Estimates for ideal, clean interfaces

{"formula": "FeCo(110) grown on SiTe2(01-11)", "xc": "ML-r2SCAN+rVV10", "work of separation [J/m²]": 2.55}
{"formula": "hexagonal Co(10-10) grown on NiSi(011)", "xc": "ML-r2SCAN+rVV10", "work of separation [J/m²]": 3.47}
{"formula": "Fd-3m YRh2(111) on Fm-3m VH2(111)", "xc": "ML-r2SCAN+rVV10", "work of separation [J/m²]": 2.64}
{"formula": "Pm-3m SrHg(111) on R-3m YOF(0001)", "xc": "ML-r2SCAN+rVV10", "remark": "this method failed a lab check: work of separation", "work of separation [J/m²]": 0.55}
{"formula": "NiAs(10-10) grown on Na(100)", "xc": "ML-r2SCAN+rVV10", "work of separation [J/m²]": 1.46}
{"formula": "MgAg(111) grown on BeTe(111)B", "xc": "ML-r2SCAN+rVV10", "remark": "this method failed a lab check: work of separation", "work of separation [J/m²]": 1.17}
{"formula": "Im-3m Mo(110) on Fmmm Rb2P3(001)", "xc": "ML-r2SCAN+rVV10", "remark": "this method failed a lab check: work of separation", "work of separation [J/m²]": 0.47}
{"formula": "cubic TaN(100) grown on SrPd2(110)", "xc": "ML-r2SCAN+rVV10", "work of separation [J/m²]": 1.95}
{"formula": "W2C(101) grown on RbTmS2(0001)", "xc": "ML-r2SCAN+rVV10", "remark": "this method failed a lab check: work of separation", "work of separation [J/m²]": 0.51}
{"formula": "LaCuO2(01-12) grown on rhombohedral LaAlO3(01-12)", "xc": "ML-r2SCAN+rVV10", "work of separation [J/m²]": 1.06}
{"formula": "C2/m Nb6C5(11-1) on Cmce CoGe2(110)", "xc": "ML-r2SCAN+rVV10", "work of separation [J/m²]": 3.5}
{"formula": "P42/mnm IrO2(100) on Fm-3m ZrO2(111)", "xc": "ML-r2SCAN+rVV10", "remark": "this method failed a lab check: work of separation", "work of separation [J/m²]": 2.73}